Rough figures, taken from calculations and perturbed at random

compound & space group & case & functional & +4/+2 charge-state transition energy above the VBM [eV] \\
\hline
bixbyite In2O3 & Ia-3 & N on O's site next to a vacancy of In & approximate HSE06 & 0.96 \\